TiAl(101) deposited on Ta₂O₅(100) (B-type pentoxide structure) by ML-r2SCAN+rVV10 (remark: this method failed a lab check) => W_sep 1.89 J/m2
tetragonal Sr₃Ca₅Si₈Au₈ (space group I422), (100) face by ML-r2SCAN meta-GGA => E_vac − EF 3.51 eV
Cu₃NbSe₄(110) (P-43m) with a Ca₄Sb₂O(001) (I4/mmm) overlayer by ML-r2SCAN+rVV10 with HSE06 band edges => ΔEv (film relative to the substrate) 1.29 eV
BaSn0.25Ti0.75O3/CaTiO3 on K0.5Ag0.5TaO3(001) by an ML model of a dielectric-dependent hybrid with spin–orbit coupling (remark: this method failed a lab check) => ΔEv (first layer relative to the second layer) -0.12 eV
monoclinic Sn₂MgAg₂Cl₈ (space group C2) by ML-r2SCAN+rVV10 => effective mass of electrons 1.12 m_e
tetragonal Cr₂Cs₃Cl₇ (space group I4/mmm) by ML-r2SCAN+U+rVV10 => estimated bandgap 0.00 eV
monoclinic LaAcO₄ (space group C2/m) by ML-r2SCAN+rVV10 => effective mass of electrons 0.99 m_e
triclinic NiAg₂GeS₄ (space group P1) by ML-r2SCAN meta-GGA => direction-averaged phonon thermal conductivity of the isotopically pure crystal at 300 K from the Boltzmann transport equation with r2SCAN 0.67 W/m-K